Neural-network predictions for materials that may not exist (not simulated directly)

Task: estimate the ML-r2SCAN+rVV10 result for glassy Si-P-Ga-O-N (cation ratio Si:P:Ga = 51:35:14, N/(N+O) = 0.47) (remark: a learned potential made the glass).
Answer: ρ 3.03 g/cc

Q: What does ML-DFT-r2SCAN give for amorphous Co61Hf14Cr11Zr14 (remark: a learned potential made the glass)?
A: The ρ is 9.37 g/cc.

Task: estimate the ML-r2SCAN+rVV10 result for amorphous Zr60Si16La14Ti10 oxide (remark: a learned potential made the glass).
Answer: ρ 5.01 g/cc

Q: What does ML-r2SCAN+rVV10 give for glassy As–Te–S (10 at.% As, 64 at.% Te and 26 at.% S) (remark: a learned potential made the glass)?
A: The ρ is 4.96 g/cc.

Task: estimate the ML-DFT-r2SCAN result for melt-quenched amorphous Zn–Cu (57 at.% Zn and 43 at.% Cu) (remark: a learned potential made the glass).
Answer: ρ 7.89 g/cc

Task: estimate the ML-r2SCAN+rVV10 result for glassy Zr-Mg-O-N (cation ratio Zr:Mg = 66:34, N/(N+O) = 0.5) (remark: a learned potential made the glass).
Answer: ρ 4.84 g/cc

Q: What does ML-r2SCAN+rVV10 give for amorphous Cr39Al32Ca29 oxide (remark: a learned potential made the glass)?
A: The ρ is 3.67 g/cc.

Task: estimate the ML-r2SCAN+rVV10 result for amorphous Hf78Pb15Si7 oxide (remark: a learned potential made the glass).
Answer: ρ 8.79 g/cc

Q: What does ML-r2SCAN+rVV10 give for amorphous Al36Ti34Si30 oxynitride with 50% N (remark: a learned potential made the glass)?
A: The ρ is 3.40 g/cc.

Task: estimate the ML-r2SCAN+rVV10 result for glassy Ge–As–Sb–S (37 at.% Ge, 17 at.% As, 16 at.% Sb and 30 at.% S) (remark: a learned potential made the glass).
Answer: ρ 4.49 g/cc

Task: estimate the ML-r2SCAN+rVV10 result for glassy SnSiMgOx (Sn:Si:Mg = 71:20:9) (remark: a learned potential made the glass).
Answer: ρ 5.50 g/cc

Task: estimate the ML-r2SCAN+rVV10 result for glassy Si–Sb–S (26 at.% Si, 35 at.% Sb and 39 at.% S) (remark: a learned potential made the glass).
Answer: ρ 3.49 g/cc

Q: What does ML-r2SCAN+rVV10 give for glassy Ge–Si–Te–Se (33 at.% Ge, 13 at.% Si, 19 at.% Te and 35 at.% Se) (remark: a learned potential made the glass)?
A: The ρ is 4.53 g/cc.

Task: estimate the ML-r2SCAN+rVV10 result for glassy ZrZnLuOx (Zr:Zn:Lu = 64:31:5) (remark: a learned potential made the glass).
Answer: ρ 5.77 g/cc

Task: estimate the ML-r2SCAN+rVV10 result for amorphous Si61Ba39 oxynitride with 55% N (remark: a learned potential made the glass).
Answer: ρ 4.17 g/cc

Task: estimate the ML-DFT-r2SCAN result for melt-quenched amorphous Co–Hf–Zr–Ti (69 at.% Co, 13 at.% Hf, 12 at.% Zr and 6 at.% Ti) (remark: a learned potential made the glass).
Answer: ρ 9.42 g/cc